# Surrogate-model predictions for real and hypothetical materials (not first-principles results)

ML-r2SCAN meta-GGA gives Li2Ni3Sn3Ge (space group P-1) a ΔHf of -0.26 eV/atom.